Values estimated by a neural network for materials that may not exist (not calculations):

When ordered Cs0.5Rb0.5LiPtF6 (P2_1/c) is calculated with ML-r2SCAN shifted to the HSE06 gap + SOC, the α_direct at λ = 589 nm is 0.0 per μm.
When KBr (potassium bromide) (Pm-3m) is calculated with ML-r2SCAN+rVV10 shifted to the HSE06 gap, the α_direct at λ = 589 nm is 0.0 per μm.
We ran ML-r2SCAN shifted to the HSE06 gap on Be2AlCr3S8 (beryllium aluminum chromium sulfide) (R-3m) and found that its α_direct at λ = 589 nm is 0.0 per μm.
When Ba2ZnAsP (Cmc21) is calculated with ML-r2SCAN+rVV10 shifted to the HSE06 gap, the α_direct at λ = 589 nm is 11.1 per μm.
We ran ML-r2SCAN+U shifted to the HSE06 gap on MgTi23O40 (magnesium titanium oxide) (Cm) and found that its α_direct at λ = 589 nm is 14.8 per μm.
When Si14H8Cl2N4 (P2_1/c) is calculated with ML-r2SCAN+rVV10 shifted to the HSE06 gap, the α_direct at λ = 589 nm is 0.2 per μm.
We ran ML-r2SCAN+rVV10 shifted to the HSE06 gap on CaAu2F12 (calcium gold fluoride) (P-4m2) and found that its α_direct at λ = 589 nm is 0.0 per μm.
When ordered K0.5Rb0.5LiTeO4 (P2_1) is calculated with ML-r2SCAN shifted to the HSE06 gap, the α_direct at λ = 589 nm is 0.0 per μm.